Machine-learning estimates, not calculations

trigonal Sc2C (01-11)/rhombohedral PtTe (0001) / estimated r²SCAN+rVV10 / ideal work of separation (W_sep) 1.48 J m⁻²
orthorhombic W2C (010)/hexagonal Cd (0001) / estimated r²SCAN+rVV10 / ideal work of separation (W_sep) 2.44 J m⁻²
Cmcm LaRh(010) on Pm-3m BaMoO3(111) / estimated r²SCAN+rVV10 / ideal work of separation (W_sep) 2.28 J m⁻²
hexagonal Dy (0001)/monoclinic Pt6Si5 (001) / estimated r²SCAN+rVV10 / ideal work of separation (W_sep) 4.28 J m⁻²
hexagonal NbB2 (10-11)/cubic BeS (110) / estimated r²SCAN+rVV10 (remark: this method failed a lab check: work of separation) / ideal work of separation (W_sep) 0.77 J m⁻²
hexagonal TaSi2 (0001)/orthorhombic FeAl3Si2 (110) / estimated r²SCAN+rVV10 / ideal work of separation (W_sep) 2.96 J m⁻²
cubic HoTl (100)/hexagonal InN (11-20) / estimated r²SCAN+rVV10 (remark: this method failed a lab check: work of separation) / ideal work of separation (W_sep) 3.01 J m⁻²
cubic CoSi2 (111)/A-type Nd2O3 (0001) / estimated r²SCAN+rVV10 (remark: this method failed a lab check: work of separation) / ideal work of separation (W_sep) 1.76 J m⁻²
rhombohedral PdCoO2 (01-12)/orthorhombic Ti3B4 (001) / estimated r²SCAN+rVV10 / ideal work of separation (W_sep) 3.47 J m⁻²
cubic Fe (110)/β-Mn-type Mo3Al2C (110) / estimated r²SCAN+rVV10 / ideal work of separation (W_sep) 4.08 J m⁻²
Pb (111) in contact with Si-terminated Mo5Si3 (110) (W5Si3 structure) / estimated r²SCAN+rVV10 (remark: this method has passed no lab check, and failed one on pairs that react) / separation work 1.18 J m⁻²
tetragonal Nb4O5 (100)/tetragonal AlInP2 (112) [zincblende (110)] / estimated r²SCAN+rVV10 (remark: this method failed a lab check: work of separation) / ideal work of separation (W_sep) 2.29 J m⁻²